Machine-learning estimates for real and hypothetical materials (not calculations):

formula  symmetry  method  result
PtTiP  #129  ML-DFT (r2SCAN)  bare Drude plasma energy 3.34 eV
CuCoZn2O6  #12  ML-r²SCAN+U  density 5.86 g cm⁻³